1. CrHfCoO6 in P42nm, no. 102: ML-r2SCAN+U conduction-band effective mass 2.8 m_e
2. MgFe4Te5 in P3m1, no. 156: ML-DFT-r2SCAN bulk modulus B 32.6 GPa
3. Tl8Po2ICl3 in P-1, no. 2: ML-r2SCAN+rVV10 formation enthalpy -0.67 eV atom⁻¹
4. lead zirconate(11-20) surface in R-3c, no. 167: ML-DFT-r2SCAN surface energy γ 0.99 J m⁻²
5. Ba6Al3ZnF23 in I4/m, no. 87: ML-DFT-r2SCAN formation enthalpy -3.91 eV atom⁻¹
6. TlNbF6(100) surface in Fm-3m, no. 225, from the bulk band edges: ML-DFT-r2SCAN E_vac − E_VBM 8.45 eV
7. Be3P2 in P42/nmc, (101) surface: ML-RPBE Ead of H using RPBE 0.61 eV
8. Er2(SO4)3 in Pbcn, no. 60: ML-DD-RSH-CAM with spin-orbit coupling (remark: 4f levels left out) estimated band gap 10.81 eV
9. PbSe(100)/AgAlS2(101) heterostructure: ML-r2SCAN+rVV10 with HSE06 band edges barrier height for holes going from the film to the substrate 1.18 eV
10. RbNbO5 in P21/c: ML-r2SCANh ε(0) 10.6
11. melt-quenched amorphous (TiO<sub>2</sub>)<sub>0.686</sub>(Al<sub>2</sub>O<sub>3</sub>)<sub>0.143</sub>(HfO<sub>2</sub>)<sub>0.171</sub>: ML-r2SCAN with HSE06's shift (remark: a learned potential made the glass; this method failed a lab check) estimated optical gap E_opt from Tauc extrapolation 4.14 eV
12. MgSiO3 in C2/c, neutral Mg vacancy, Mg-rich: ML-DFT-r2SCAN formation energy E_f 10.18 eV